Estimated by a model fitted to DFT

[surrogate r2SCAN+rVV10] CaO(100) covered by LaScO₃(100): work of separation = 1.1 J/m²
[surrogate r2SCAN+rVV10] LiI(100) covered by Hf(101̄0) (remark: this method failed a lab check: work of separation): work of separation = 0.8 J/m²
[surrogate r2SCAN+rVV10] NaCl(100) covered by NbAu₂(101̄1) (remark: this method failed a lab check: work of separation): work of separation = 0.6 J/m²
[surrogate r2SCAN+rVV10] ScAlN₂(100) [wurtzite (11-20)] covered by PdHg(101) (remark: this method failed a lab check: work of separation): work of separation = 1.3 J/m²